{"compound": "BaPt6In", "space_group": "P4/mmm", "method": "ML-DFT (r2SCAN)", "plasma frequency [eV]": 3.81}
{"compound": "Ti8Ni2Au", "space_group": "C2/m", "method": "ML-DFT (r2SCAN)", "plasma frequency [eV]": 1.84}
{"compound": "Ni6Al2B", "space_group": "Fm-3m", "method": "ML-DFT (r2SCAN)", "plasma frequency [eV]": 3.55}
{"compound": "Ti9V4Co", "space_group": "P6_3/mmc", "method": "ML-r²SCAN, from the Fermi surface", "mean free-carrier plasma frequency ωpl [eV]": 1.55}